In0.5625Al0.1875Ga0.25As/InP0.8125As0.1875 heterostructure, strained to GaAs (001) by ML-HSE06 + spin-orbit coupling (remark: this method failed a lab check) => electron barrier from the first layer into the second layer 0.0 eV
film of VZr on a-ZrO2, interfacial oxygen 4.5 nm⁻² by ML-r2SCAN (remark: a learned potential made the glass; this method failed a lab check) => effective work function (EWF) 3.6 eV